Within ML-DFT-r2SCAN, AlC2 [Pnnm] is found to have a resistivity ρ at 300 K of 11.2 uOhm cm.
Within ML-r2SCAN+rVV10, amorphous Mo38La37Al25 oxide (remark: a learned potential made the glass) is found to have a Young's modulus E of 70 GPa.
Within ML-r2SCAN+rVV10, a film of Pt(001) on Sc-ended aluminium diboride-structured ScB2(11−21) (remark: this method failed a lab check) is found to have an interfacial work of separation of 4.29 J/m2.
Zr(0001) deposited on cubic TaN(100) was studied in ML-r2SCAN+rVV10 (remark: this method failed a lab check), where its interfacial work of separation equals 3.71 J/m2.
Within ML-r2SCAN+rVV10, ML PbI2 in contact with Bi(01-12) is found to have an ideal work of separation (unrelaxed) of 0.22 J/m2.
Within ML-DFT-r2SCAN, ordered In1.5Al0.5Te3 [I41/a] is found to have a static k value of 11.7.
Within ML-DFT-r2SCAN, TmTaO4 (001) [I41/amd] (from the bulk band edges) (remark: 4f levels left out) is found to have a VBM depth below vacuum of 8.31 eV.
Zr2VMo3 [R-3m] was studied in ML-DFT-r2SCAN, where its compression modulus equals 184 GPa.